Estimated by a model fitted to DFT

* rhombohedral LaAlO3 in R-3c, vacancy of Al next to a vacancy of Al: estimated DFT-HSE06 (remark: shallow levels aren't counted) transition level ε(-2/-3) measured from the VBM 1.46 eV
* monoclinic hafnium(IV) oxide in #14, lutetium–magnesium defect pair (LuHf–MgHf): estimated DFT-HSE06 (remark: shallow levels aren't counted) transition level ε(+1/0) measured from the VBM 0.51 eV
* zinc monoxide, aluminum–bromine defect pair (AlZn–BrO): ML-predicted DFT-HSE06 E_bind (Al_Zn^{•} + Br_O^{•} ⇌ (Al_Zn–Br_O)^{••}, > 0 is attractive) -0.83 eV
* 4H-carborundum in #186, gallium–nitrogen defect pair (GaSi–NSi): estimated DFT-HSE06 E_bind (Ga_Si′ + N_Si^{•} ⇌ (Ga_Si–N_Si)^{×}, > 0 is attractive) 0.74 eV
* monoclinic ZrO2 in P21/c, interstitial Cu next to interstitial N: surrogate DFT-HSE06 (remark: shallow levels aren't counted) transition level ε(+1/0) measured from the VBM 2.5 eV
* indium monophosphide, gallium–potassium defect pair (GaP–KIn): estimated DFT-HSE06 (remark: shallow levels aren't counted) transition level ε(0/-1) measured down from the CBM 0.55 eV
* wurtzite AlN in P63mc, interstitial Fe next to interstitial H: surrogate DFT-HSE06 (remark: shallow levels aren't counted) transition level ε(+3/+2) measured from the VBM 0.56 eV
* cubic Sc2O3 in Ia-3, B on Sc's site next to interstitial Fe: estimated DFT-HSE06 (remark: shallow levels aren't counted) transition level ε(+4/+3) measured down from the CBM 5.66 eV
* wurtzite GaN in P63mc, Ga on N's site next to a vacancy of Ga: ML-DFT-HSE06 (remark: shallow levels aren't counted) transition level ε(+3/+1) measured from the VBM 1.27 eV
* zinc-blende GaAs in F-43m, Na on Ga's site next to interstitial N: surrogate DFT-HSE06 E_bind (neutral pair from neutral constituents, > 0 is attractive) 1.26 eV
* indium gallium zinc oxide in #10, hafnium–yttrium defect pair (HfIn–YIn), ordered alloy: ML-DFT-HSE06 E_bind (Hf_In^{•} + Y_In^{×} ⇌ (Hf_In–Y_In)^{•}, > 0 is attractive) 0.15 eV
* ordered Hf0.5Zr0.5O2 in #7, antimony–yttrium defect pair (SbHf–YHf), ordered alloy: estimated DFT-HSE06 (remark: shallow levels aren't counted) transition level ε(0/-2) measured from the VBM 4.08 eV